Machine-learning estimates (not calculations):

[ML-HSE] FrAlS2 in Cc, Al on S's site (remark: further charges may be stable): ε(0/1-) − E_v = 2.93 eV
[ML-HSE] Li3TaO4 in #217, Ta on the Li site (remark: further charges may be stable): ε(0/1-) − E_v = 5.04 eV
[ML-r2SCAN with HSE06 band edges] K3Ga7Si2S8 in #166, P on the S site (remark: further charges may be stable): ε(0/1-) − E_v = 0.53 eV
[ML-DD-RSH-CAM] ilmenite-type CaSnO3, Au on the Ca site (remark: further charges may be stable): ε(0/1-) − E_v = 4.89 eV
[ML-DD-RSH-CAM] Cu2CdGeS4 in Pmn21, Li on Cd's site (remark: further charges may be stable): ε(0/1-) − E_v = 0.35 eV
[ML-r2SCAN with HSE06 band edges] SrAgAsO4 in #63, Li on the Sr site (remark: further charges may be stable): ε(0/1-) − E_v = 1.18 eV
[ML-r2SCAN with HSE06 band edges] TaRhS8O5 in #2, N on the O site (remark: further charges may be stable): ε(0/1-) − E_v = 0.91 eV
[ML-r2SCAN with HSE06 band edges] BiVTe4 in #141, vanadium on the Bi site (remark: further charges may be stable): ε(0/1-) − E_v = 0.41 eV
[ML-HSE] Ag2SrSnO4 in I-4, Ag on Sn's site (remark: further charges may be stable): ε(0/1-) − E_v = 0.73 eV
[ML-PBE0] Ga2O3 in C2/m, Cd on Ga's site (remark: further charges may be stable): ε(0/1-) − E_v = 1.41 eV
[ML-r2SCAN+rVV10 with HSE06 band edges] Cd2SSe in #122, S on the Cd site (remark: further charges may be stable): ε(0/1-) − E_v = 1.49 eV
[ML-r2SCAN with HSE06 band edges] CaB2Te4 in #14, Te on the B site (remark: further charges may be stable): ε(0/1-) − E_v = 0.76 eV